Estimates for ideal, clean interfaces

IrSi(011) [Pnma]/Te2O5(001) [P21] junction by ML-predicted r2SCAN+rVV10 (remark: this method failed a lab check: work of separation) → work of separation 1.53 J/m²
Ca(001)/ZrSi(111) interface by ML-predicted r2SCAN+rVV10 (remark: this method has passed no lab check, and failed one on pairs that react) → work of separation 1.78 J/m²
Fm-3m Al(100) on P63/mcm Y5Si3(10-10) by ML-predicted r2SCAN+rVV10 → work of separation 2.28 J/m²
NbIr3(111) [Pm-3m]/Na2HgO2(110) [I4/mmm] junction by ML-predicted r2SCAN+rVV10 (remark: this method failed a lab check: work of separation) → work of separation 2.27 J/m²